Estimates for ideal, clean interfaces

{"formula": "cubic NiAl(110)/wurtz-stannite AgCd2GaS4(010) junction", "xc": "ML-estimated r²SCAN+rVV10", "remark": "this method failed a lab check: work of separation", "work of separation [J/m2]": 1.18}
{"formula": "B2 VTc(110)/B2 TiRe(111) junction", "xc": "ML-estimated r²SCAN+rVV10", "work of separation [J/m2]": 5.19}
{"formula": "MoSi2-type TaNi2(001)/cubic MgTe2(100) junction", "xc": "ML-estimated r²SCAN+rVV10", "remark": "this method failed a lab check: work of separation", "work of separation [J/m2]": 2.1}
{"formula": "CuZn(110)–NiGe(210) interface", "xc": "ML-estimated r²SCAN+rVV10", "remark": "this method has passed no lab check, and failed one on pairs that react", "work of separation [J/m2]": 2.4}
{"formula": "orthorhombic AlGaN2(010) [wurtzite (10-10)]/monoclinic MnPS3(001) junction", "xc": "ML-estimated r²SCAN+rVV10", "work of separation [J/m2]": 0.52}
{"formula": "cubic LaSn3(110)/γ-AgI(110) junction", "xc": "ML-estimated r²SCAN+rVV10", "remark": "this method failed a lab check: work of separation", "work of separation [J/m2]": 1}
{"formula": "cubic LaRh2(111)/orthorhombic CsS(010) junction", "xc": "ML-estimated r²SCAN+rVV10", "remark": "this method failed a lab check: work of separation", "work of separation [J/m2]": 1.01}
{"formula": "L12 HfIr3(100)/CsCl-type YbIn(111) junction", "xc": "ML-estimated r²SCAN+rVV10", "work of separation [J/m2]": 3.54}
{"formula": "ε-GaSe(0001)/cubic BP(111)B junction", "xc": "ML-estimated r²SCAN+rVV10", "work of separation [J/m2]": 0.26}
{"formula": "bcc Nb(100)/C15 YRh2(100) junction", "xc": "ML-estimated r²SCAN+rVV10", "work of separation [J/m2]": 4.51}
{"formula": "cubic BaMoO3(110)/tetragonal TlInSe2(211) junction", "xc": "ML-estimated r²SCAN+rVV10", "remark": "this method failed a lab check: work of separation", "work of separation [J/m2]": 0.84}
{"formula": "tetragonal FeNi(001)/rock-salt LaBi(100) junction", "xc": "ML-estimated r²SCAN+rVV10", "work of separation [J/m2]": 1.71}